Learned estimates of DFT results for known or invented materials

When the (001) surface of tetragonal In₃RhSc₄ (space group P4/mmm, No. 123) is calculated with ML-r2SCAN, the surface energy γ is 1.35 J/m². We ran ML-r2SCAN on the (10-1) surface of Ba4Ag3Mn (space group Pm) and found that its surface energy γ is 0.42 J/m².